At the ML-r²SCAN+rVV10 level, a (111)-oriented surface of O1 Sn1 Sr3 in Pm3̄m shows a work function of 3.25 eV.
According to ML-r2SCAN, a (0001)-oriented surface of In1 N1 Nb8 in R3̄m has a work function of 4.37 eV.
At the ML-r2SCAN level, a (107)-oriented surface of Al1 In3 Mo10 in P4/mmm shows a work function of 4.48 eV.
At the ML-PBEsol level, the (131) surface of LaSi2 in Fddd shows a work function of 3.63 eV.
At the ML-r2SCAN level, a (011)-oriented surface of Mg5 Y6 in Immm shows a work function of 3.15 eV.
According to ML-r2SCAN, a (015)-oriented surface of Cu1 Mn1 Se2 in Pnma has a work function of 5.44 eV.
At the ML-r2SCAN level, the (11-23) surface of ErSc3Ge3 in R-3 shows a work function of 3.72 eV.
According to ML-r²SCAN+rVV10, a (001)-oriented surface of In2 U3 in I4/mmm has a work function of 3.75 eV.